At the ML-DFT-r2SCAN level, tetragonal RhNiTa2 [No. 99] shows a Fermi-level DOS including spin-orbit effects of 0.47 per eV per atom.

According to ML-DFT-r2SCAN, a (111)-oriented orthorhombic Ac4O4Se3 surface [No. 38] (from the bulk band edges) has an electron affinity of 2.6 eV.

According to ML-DFT-r2SCAN, Mg2BNbO6 [R3] has a piezoelectric coefficient d33 maximized over crystal orientation of 8 pC/N.

According to ML-DFT-r2SCAN, NaPbVO4 [P21/m] has a predicted fundamental gap including spin–orbit effects of 3.5 eV.